Surrogate-model predictions (not simulated directly):

[ML-r²SCAN] hexagonal CaAuSb in P63mc: highest plasma frequency ωp in any direction = 1.02 eV
[ML-r²SCAN+rVV10] monoclinic Ba2CuAgN in P21/m: highest plasma frequency ωp in any direction = 3.34 eV
[ML-r²SCAN] ScRuPdZn in Pmmm: highest plasma frequency ωp in any direction = 5.16 eV
[ML-r²SCAN] tetragonal AlV4Fe2Co2 in I4/mmm: highest plasma frequency ωp in any direction = 2.97 eV